None of the values below was calculated or measured; each is a machine-learned estimate of what the named method would yield. Some random noise has been added.

If you need the binding energy (neutral defects, positive if bound) for a substitutional Mo atom adjacent to a substitutional Ru atom in diamond cubic Si (Fd-3m), ML-DFT-HSE06 gives 1.3 eV.
Entry for CuPd(110) deposited over 9.6 atoms of B per square nanometre on In₂O₃(110) (bixbyite structure) (remark: this method failed a lab check: a work of adhesion's change between two substrates): ML-r2SCAN+rVV10 relaxed work of separation = 1.8 J/m².
According to ML-DFT-r2SCAN, the work of separation (relaxed, with the impurity staying on whichever surface gives the lower energy) for HfO₂(001) (tetragonal zirconia structure) covered first with 3.1e14 F atoms per square centimetre and then with Co(0001) (remark: not checked against measurements) equals about 1.6 J/m².
With ML-DFT-HSE06, the pair binding energy for neutral defects (positive means attraction) for a pair made of N-site Br and a Si vacancy defect in β-silicon nitride (P6₃/m) is 8.2 eV.
Checked the ML-DFT-r2SCAN interface segregation energy for B at an interstitial site at the buried interface of Lu-covered Si(111) (remark: an idealized interface) and got -4.1 eV.
In the case of Ge on Si's site next to Zr on Si's site in beta-Si3N4 (P63/m), the complex binding energy (neutral defects, energy released on pairing) from ML-DFT-HSE06 is 0.44 eV.
For a system consisting of the P–Cr complex (P_Ga–Crᵢ) in gallium antimonide (GaSb), the ML-DFT-HSE06 binding energy (positive if they attract) (between neutral defects) is 1.6 eV.
We report the ML-DFT-HSE06 binding energy (positive if they attract) (between neutral defects) for interstitial Au next to interstitial W in diamond cubic Si (Fd-3m) as 0.6 eV.
ML-r2SCAN+rVV10 | the In(101)/HfO₂(101) (tetragonal zirconia structure) boundary decorated with O at a coverage of 1/3 ML (remark: this method failed a lab check: a work of adhesion's change between two substrates) | relaxed interfacial work of separation | 1.3 J/m²
Note on a complex of Pt in an interstitial position and Li in an interstitial position in α-Ge: E_bind (positive if bound) for neutral pair from neutral constituents with ML-DFT-HSE06 is 1.0 eV.
Evaluating the best-site segregation energy for a single B interstitial in the interfacial region of WGe₂/Si(110) (remark: an idealized interface) with ML-DFT-r2SCAN gives about -3.4 eV.
